Surrogate-model predictions

We ran surrogate r²SCAN+rVV10 on the zabuyelite-type Li2CO3(001)/Al(111) interface (remark: this method failed a lab check: a work of adhesion's change between two substrates) and found that its work of separation is 0.34 J/m². When C(100) [Fd-3m] on Sc2O2S(0001) [P63/mmc] is calculated with surrogate r²SCAN+rVV10, the work of separation is 2.18 J/m². When ScNi2(100) [Fd-3m] on W2C(111) [Pbcn] is calculated with surrogate r²SCAN+rVV10, the work of separation is 4.51 J/m². We ran surrogate r²SCAN+rVV10 on the rock salt-type LiF(110)/Re(0001) interface (remark: this method failed a lab check: a work of adhesion's change between two substrates) and found that its work of separation is 0.59 J/m². When Pt(111) [Fm-3m] on Mo2N(101) [I41/amd] is calculated with surrogate r²SCAN+rVV10, the work of separation is 5.63 J/m². We ran surrogate r²SCAN+rVV10 on ZnSe2(110) [Pa-3] on RbCaF3(110) [Pm-3m] and found that its work of separation is 0.88 J/m². When BaMg2P2(0001) [P-3m1] on Bi2Se3(0001) [R-3m] is calculated with surrogate r²SCAN+rVV10, the work of separation is 0.63 J/m². We ran surrogate r²SCAN+rVV10 on Ta2Ni(110) [I4/mcm] on Na(110) [Im-3m] and found that its work of separation is 1.53 J/m². When ScSe(100) [Fm-3m] on NdS2(100) [P21/c] is calculated with surrogate r²SCAN+rVV10 (remark: this method failed a lab check: work of separation), the work of separation is 1.47 J/m². We ran surrogate r²SCAN+rVV10 on Co2MnSi(111) [Fm-3m] on LaH2(111) [Fm-3m] and found that its work of separation is 3.24 J/m². We ran surrogate r²SCAN+rVV10 on Pm-3m YZn(100) on Pnnm Zr2Se(110) and found that its work of separation is 2.72 J/m². We ran surrogate r²SCAN+rVV10 on the orthorhombic perovskite-type LaInO3(001)/Ce(111) interface (remark: this method failed a lab check: a work of adhesion's change between two substrates) and found that its work of separation is 3.29 J/m².